Output of a DFT surrogate for real and hypothetical materials:

| compound | space group | case | functional | remark | transition level above valence band (+1/0) [eV] |
|---|---|---|---|---|---|
| Ba2NF | Fd-3m | F vacancy | ML-HSE06 | further charges may be stable | 0.9 |